Estimates for ideal, clean interfaces

According to estimated r2SCAN+rVV10, P41212 SiO2(001) on I41/amd GdVO4(110) has a work of separation of 2.05 J/m².